Surrogate-model predictions

CaCO3(10-11) [R-3c]/CdP2(110) [Pna21] was studied in ML-predicted r2SCAN+rVV10, where its work of separation per unit area equals 0.77 J/m^2.
TiAl(110) [P4/mmm]/CsPbCl3(110) [Pm-3m] was studied in ML-predicted r2SCAN+rVV10 (remark: this method failed a lab check: work of separation), where its work of separation per unit area equals 0.66 J/m^2.
Within ML-predicted r2SCAN+rVV10, Zn(0001) [P63/mmc]/PbSe(110) [Fm-3m] (remark: this method failed a lab check: work of separation) is found to have a work of separation per unit area of 0.74 J/m^2.
Within ML-predicted r2SCAN+rVV10, CaCd2P2(0001) [P-3m1]/Al2O3(0001) [R-3c] is found to have a work of separation per unit area of 1.19 J/m^2.
Pd(111) on CaWO4(001) was studied in ML-predicted r2SCAN+rVV10 (remark: this method failed a lab check: a work of adhesion's change between two substrates), where its interface separation energy equals 0.7 J/m^2.
Cu(110) [Fm-3m]/Sr(0001) [P63/mmc] was studied in ML-predicted r2SCAN+rVV10, where its work of separation per unit area equals 2.22 J/m^2.
Within ML-predicted r2SCAN+rVV10, YB12(111) [Fm-3m]/SrMg2N2(0001) [P-3m1] (remark: this method failed a lab check: work of separation) is found to have a work of separation per unit area of 1.95 J/m^2.
Within ML-predicted r2SCAN+rVV10, Ge(111) [Fd-3m]/CaBr2(010) [Pnnm] is found to have a work of separation per unit area of 0.52 J/m^2.
Within ML-predicted r2SCAN+rVV10, Cmcm CrB(111) on Fm-3m KI(100) (remark: this method failed a lab check: work of separation) is found to have a work of separation per unit area of 0.42 J/m^2.
Mg(0001) [P63/mmc]/V(110) [Im-3m] was studied in ML-predicted r2SCAN+rVV10, where its work of separation per unit area equals 2.59 J/m^2.
Mg2Sn(110) [Fm-3m]/HfGeTe4(010) [Cmc21] was studied in ML-predicted r2SCAN+rVV10, where its work of separation per unit area equals 0.48 J/m^2.
Within ML-predicted r2SCAN+rVV10, Mo3B2(110) [P4/mbm]/HoRh(111) [Pm-3m] is found to have a work of separation per unit area of 4.42 J/m^2.
Ti2C(100) [Fd-3m]/CoCr2O4(100) [Fd-3m] was studied in ML-predicted r2SCAN+rVV10 (remark: this method failed a lab check: work of separation), where its work of separation per unit area equals 3.9 J/m^2.
NdSF(001) [P4/nmm]/Nd2O3(0001) [P-3m1] was studied in ML-predicted r2SCAN+rVV10, where its work of separation per unit area equals 0.97 J/m^2.
Within ML-predicted r2SCAN+rVV10, Mo2N(001) [I41/amd]/Nb2B3(010) [Cmcm] is found to have a work of separation per unit area of 3.86 J/m^2.
Within ML-predicted r2SCAN+rVV10, P42/mnm MoO2(100) on Pnma Sr2Ge(001) (remark: this method failed a lab check: work of separation) is found to have a work of separation per unit area of 1.52 J/m^2.
TiW(110) [Fd-3m] [bcc (110)]/RhSi(110) [P213] was studied in ML-predicted r2SCAN+rVV10, where its work of separation per unit area equals 4.47 J/m^2.
Within ML-predicted r2SCAN+rVV10, Mo2C(111) [Pbcn]/TiSi2(010) [Cmcm] is found to have a work of separation per unit area of 4.3 J/m^2.
Within ML-predicted r2SCAN+rVV10, Fm-3m InTe(111) on Fm-3m Pd(110) is found to have a work of separation per unit area of 2.92 J/m^2.
ZrSe3(001) [P21/m]/Ba3P2O8(0001) [R-3m] was studied in ML-predicted r2SCAN+rVV10, where its work of separation per unit area equals 0.28 J/m^2.
Within ML-predicted r2SCAN+rVV10, Sr(001) on MoN(0001) (remark: this method has passed no lab check, and failed one on pairs that react) is found to have an interface separation energy of 2.48 J/m^2.
CuZn(110) on NiSi2(110) was studied in ML-predicted r2SCAN+rVV10 (remark: this method has passed no lab check, and failed one on pairs that react), where its interface separation energy equals 2.68 J/m^2.
Within ML-predicted r2SCAN+rVV10, TaRu(101) [P4/mmm]/In(101) [I4/mmm] is found to have a work of separation per unit area of 2.62 J/m^2.
MnPt(001) [P4/mmm]/ZrO2(001) [P42/nmc] was studied in ML-predicted r2SCAN+rVV10 (remark: this method failed a lab check: work of separation), where its work of separation per unit area equals 1.7 J/m^2.